Within ML-r2SCAN+rVV10, NaSnHPO$_{4}$F (P2$_{1}$/c) is found to have an energy separation between the two lowest conduction bands of 0.08 eV.

B$_{5}$H$_{5}$Br$_{2}$Ge$_{3}$ (Pbcn) was studied in ML-r2SCAN+rVV10, where its energy separation between the two lowest conduction bands equals 0.01 eV.

Within ML-r2SCAN+rVV10, Sr2Ca10Sb2Te6S3 (C2/c) is found to have an energy separation between the two lowest conduction bands of 0.10 eV.

Within ML-r2SCAN+rVV10, Sr$_{6}$P$_{2}$Te$_{3}$ (R-3c) is found to have an energy separation between the two lowest conduction bands of 0.04 eV.

Pb$_{6}$Bi$_{2}$Ra$_{6}$CsCO$_{13}$ (P1) was studied in ML-r2SCAN, where its energy separation between the two lowest conduction bands equals 0.48 eV.

V$_{2}$PtO$_{7}$ (P-1) was studied in ML-r2SCAN, where its energy separation between the two lowest conduction bands equals 0.38 eV.

InTl$_{4}$Cl$_{5}$ (I4) was studied in ML-r2SCAN+rVV10, where its energy separation between the two lowest conduction bands equals 0.43 eV.

LaAsTe$_{2}$ (P-42$_{1}$m) was studied in ML-r2SCAN+rVV10, where its energy separation between the two lowest conduction bands equals 0.04 eV.

FrBiSe2 (R-3m) was studied in ML-r2SCAN+rVV10, where its energy separation between the two lowest conduction bands equals 1.48 eV.

YAG (Ia-3d) was studied in ML-r2SCAN, where its energy separation between the two lowest conduction bands equals 0.21 eV.

BiLa$_{3}$O$_{6}$ (Cmc2$_{1}$) was studied in ML-r2SCAN, where its energy separation between the two lowest conduction bands equals 0.19 eV.

FeCa$_{2}$K$_{3}$O$_{6}$ (C2/m) was studied in ML-r2SCAN, where its energy separation between the two lowest conduction bands equals 0.23 eV.

Within ML-r2SCAN, ordered Hf$_{0.25}$Ti$_{0.75}$O$_{2}$ (P2$_{1}$) is found to have an energy separation between the two lowest conduction bands of 0.02 eV.

Within ML-r2SCAN, Sc$_{4}$N$_{2}$O$_{3}$ (C2/m) is found to have an energy separation between the two lowest conduction bands of 1.23 eV.

Li2SiSnSb2Te6 (P-1, #2) was studied in ML-r2SCAN+rVV10, where its energy separation between the two lowest conduction bands equals 0.28 eV.

La12Mg3H14Se7N2O16 (P21/c) was studied in ML-r2SCAN+rVV10, where its energy separation between the two lowest conduction bands equals 0.01 eV.

Within ML-r2SCAN, HfCu$_{2}$La$_{2}$Se$_{5}$ (C2/m) is found to have an energy separation between the two lowest conduction bands of 0.65 eV.

AgNbAs$_{2}$O$_{8}$ (P-3m1) was studied in ML-r2SCAN, where its energy separation between the two lowest conduction bands equals 0.19 eV.

KRbPdSe2 (R-3m) was studied in ML-r2SCAN+rVV10, where its energy separation between the two lowest conduction bands equals 2.48 eV.

Within ML-r2SCAN, PaZn$_{2}$Tl$_{3}$S$_{6}$ (C2/m) is found to have an energy separation between the two lowest conduction bands of 0.07 eV.

holmium arsenate (I4$_{1}$/amd) was studied in ML-r2SCAN, where its energy separation between the two lowest conduction bands equals 1.80 eV.

Within ML-r2SCAN, YTa7O19 (P-6c2) is found to have an energy separation between the two lowest conduction bands of 0.01 eV.

C$_{5}$H$_{3}$IO$_{2}$ (P2$_{1}$/c) was studied in ML-r2SCAN+rVV10, where its energy separation between the two lowest conduction bands equals 0.00 eV.

Ta$_{4}$H$_{8}$TiO$_{8}$ (P2$_{1}$/c) was studied in ML-r2SCAN+rVV10, where its energy separation between the two lowest conduction bands equals 0.01 eV.

Within ML-r2SCAN+rVV10, ordered K$_{1.5}$Cs$_{0.5}$Se (C2/c) is found to have an energy separation between the two lowest conduction bands of 1.17 eV.

Within ML-r2SCAN, Ca2Ag2AsP (P-6m2) is found to have an energy separation between the two lowest conduction bands of 0.22 eV.

Mg$_{2}$TeO$_{10}$P$_{2}$ (P1) was studied in ML-r2SCAN, where its energy separation between the two lowest conduction bands equals 1.80 eV.

LiY(CN2)2 (P21/m) was studied in ML-r2SCAN, where its energy separation between the two lowest conduction bands equals 0.38 eV.

Within ML-r2SCAN, Au$_{2}$ZnF$_{8}$ (P4/mcc) is found to have an energy separation between the two lowest conduction bands of 0.17 eV.

Within ML-r2SCAN+rVV10, TiYRbS$_{4}$ (P2$_{1}$/m) is found to have an energy separation between the two lowest conduction bands of 0.16 eV.

N$_{2}$H$_{7}$ZnPO$_{4}$ (P2$_{1}$/c) was studied in ML-r2SCAN+rVV10, where its energy separation between the two lowest conduction bands equals 1.18 eV.

Sr6As3P (P21/c) was studied in ML-r2SCAN+rVV10, where its energy separation between the two lowest conduction bands equals 0.56 eV.